* BaYbFe4O7 (P2_1, #4), pair of Ba_Yb and Yb_Ba antisite defects, charge: 0: ML-r2SCAN+U ΔE for site exchange of a nearby atom pair 1.76 eV
* Zr6Al5C9 (P6_3/mmc, #194), pair of C_Al and Al_C antisite defects, charge: 0: ML-DFT (r2SCAN) ΔE for site exchange of a nearby atom pair 6.46 eV
* Co2Al9 (P2_1/c, #14), pair of Al_Co and Co_Al antisite defects, charge: 0: ML-DFT (r2SCAN) ΔE for site exchange of a nearby atom pair 2.43 eV
* GdYO2Cl2 (C222_1, #20), pair of Y_Gd and Gd_Y antisite defects, charge: 0: ML-DFT (r2SCAN) ΔE for site exchange of a nearby atom pair 0.08 eV
* Sc2Se (P-3m1, #164), pair of Sc_Se and Se_Sc antisite defects, charge: 0: ML-DFT (r2SCAN) ΔE for site exchange of a nearby atom pair 4.62 eV
* TiNb3S6 (P6_322, #182), pair of S_Ti and Ti_S antisite defects, charge: 0: ML-DFT (r2SCAN) ΔE for site exchange of a nearby atom pair 6.83 eV
* Bi2O2Se (P6_3/mmc, #194), pair of O_Se and Se_O antisite defects, charge: 0: ML-DFT (r2SCAN) ΔE for site exchange of a nearby atom pair 2.96 eV
* Sc2Rh5PB2 (P4/mbm, #127), pair of B_P and P_B antisite defects, charge: 0: ML-DFT (r2SCAN) ΔE for site exchange of a nearby atom pair 1.96 eV
* Y5Pd2Pt (I4/mcm), Y and Pt on each other's sites, charge: 0: ML-DFT (r2SCAN) ΔE for site exchange of a nearby atom pair 2.30 eV
* Si3H5NO2TeZn (P2_12_12_1, #19), pair of N_O and O_N antisite defects, charge: 0: ML-r2SCAN+rVV10 ΔE for site exchange of a nearby atom pair 0.52 eV
* Sr5Ta4O15 (P-3m1, #164), pair of Sr_Ta and Ta_Sr antisite defects, charge: 0: ML-DFT (r2SCAN) ΔE for site exchange of a nearby atom pair 4.06 eV
* InPtSn (Pnma), Pt and Sn on each other's sites, charge: 0: ML-DFT (r2SCAN) ΔE for site exchange of a nearby atom pair 2.09 eV
* Sn2S3 (Pnma), S and Sn on each other's sites, charge: 0: ML-r2SCAN+rVV10 ΔE for site exchange of a nearby atom pair 3.06 eV
* Na2MgHfO4 (P2/m, #10), pair of Hf_Mg and Mg_Hf antisite defects, charge: 0: ML-r2SCAN+U ΔE for site exchange of a nearby atom pair 0.68 eV
* Ca15PoS14 (P6_3/mmc, #194), pair of Po_Ca and Ca_Po antisite defects, charge: 0: ML-DFT (r2SCAN) ΔE for site exchange of a nearby atom pair 5.67 eV
* Mg3Cd3Te2O12 (Ia-3d, #230), pair of Mg_Cd and Cd_Mg antisite defects, charge: 0: ML-DFT (r2SCAN) ΔE for site exchange of a nearby atom pair 0.80 eV
* BaSc5Al2Ga2 (P-3m1), Ga and Sc on each other's sites, charge: 0: ML-DFT (r2SCAN) ΔE for site exchange of a nearby atom pair 1.28 eV
* HfRuCoSn (F-43m, #216), pair of Co_Ru and Ru_Co antisite defects, charge: 0: ML-DFT (r2SCAN) ΔE for site exchange of a nearby atom pair 0.07 eV
* Ni5Sn12 (P4/mmm, #123), pair of Ni_Sn and Sn_Ni antisite defects, charge: 0: ML-DFT (r2SCAN) ΔE for site exchange of a nearby atom pair 1.85 eV
* ZnV2O4 (I4_1/a, #88), V–Zn exchange defect, charge: 0: ML-r2SCAN+U ΔE for site exchange of a nearby atom pair 1.31 eV
* YRhGa (Pnma, #62), pair of Rh_Ga and Ga_Rh antisite defects, charge: 0: ML-DFT (r2SCAN) ΔE for site exchange of a nearby atom pair 1.29 eV
* Ba2BiInS5 (Cmc21), Bi and In on each other's sites, charge: 0: ML-r2SCAN+rVV10 ΔE for site exchange of a nearby atom pair 0.74 eV
* Ni2SiO4 (Pnma, #62), pair of Ni_Si and Si_Ni antisite defects, charge: 0: ML-r2SCAN+U ΔE for site exchange of a nearby atom pair 3.24 eV
* Y5Ge2Bi (I4/mcm), Ge and Y on each other's sites, charge: 0: ML-DFT (r2SCAN) ΔE for site exchange of a nearby atom pair 3.92 eV